These calculated values have been blurred a little, so none is exact

- ferroelectric orthorhombic HfO2, C on O's site next to La on Hf's site: approximate HSE06 energy lowering upon pairing, C_O(0) + La_Hf(-1) → C_O–La_Hf(-1) 0.73 eV